{"compound": "MgNd2O6Pb", "space_group": "P21/c", "method": "ML-HSE06 hybrid DFT", "electronic zero-frequency reflectivity R(0)": 0.122}